Rough figures, taken from calculations and perturbed at random

compound, space group, case, functional, result
hexagonal BN, -, N-site vacancy adjacent to a substitutional Be impurity at the B site, approximate HSE06, "complex binding energy (isolated defects minus complex) for p-type limit, EF = Ev 2.49 eV"
4H-SiC, P63mc, substitutional Sc impurity at the Si site adjacent to C on the Si site, approximate HSE06, complex binding energy (isolated defects minus complex) for C_Si[0] + Sc_Si[0] ⇌ (C_Si-Sc_Si)[0] 0.43 eV
cubic Y2O3, Ia-3, Zr on Y's site next to interstitial H, approximate HSE06, complex binding energy (isolated defects minus complex) for Zr_Y[+] + H_i[+] ⇌ (Zr_Y-H_i)[2+] -0.11 eV
alpha-quartz SiO2, P3221, Ge on Si's site next to interstitial Li, approximate HSE06, "complex binding energy (isolated defects minus complex) for p-type limit, EF = Ev 0.26 eV"